Estimates for ideal, clean interfaces

Hf(0001) coating on WO2(100) (tugarinovite type) by ML-estimated r²SCAN+rVV10 (remark: this method has passed no lab check, and failed one on pairs that react) → reversible work per unit area to separate the interface into two free surfaces 3.4 J/m^2
Fd-3m Bi2Ir2O7(110)/Fd-3m Ca2Nb2O7(110) interface by ML-estimated r²SCAN+rVV10 (remark: this method failed a lab check: work of separation) → work per unit area to separate the interface into two free surfaces 2.4 J/m^2
Pmc21 AlGaN2(100) [wurtzite (11-20)]/Pm-3m SrTiO3(110) interface by ML-estimated r²SCAN+rVV10 → work per unit area to separate the interface into two free surfaces 2.1 J/m^2
Fm-3m LaH2(110)/I41/amd YSi2(103) interface by ML-estimated r²SCAN+rVV10 → work per unit area to separate the interface into two free surfaces 1.3 J/m^2
Fm-3m MgO(100)/R-3c TeO3(11-20) interface by ML-estimated r²SCAN+rVV10 → work per unit area to separate the interface into two free surfaces 1.2 J/m^2
Fd-3m ScNi2(111)/P4/nmm LaCuOSe(102) interface by ML-estimated r²SCAN+rVV10 (remark: this method failed a lab check: work of separation) → work per unit area to separate the interface into two free surfaces 1.6 J/m^2
P63/mmc Ti2AlC(0001)/R-3m CdCl2(0001) interface by ML-estimated r²SCAN+rVV10 (remark: this method failed a lab check: work of separation) → work per unit area to separate the interface into two free surfaces 2.2 J/m^2
P63/mmc Zr(10-10) on Pnma SrH2(100) by ML-estimated r²SCAN+rVV10 (remark: this method failed a lab check: work of separation) → work per unit area to separate the interface into two free surfaces 1.7 J/m^2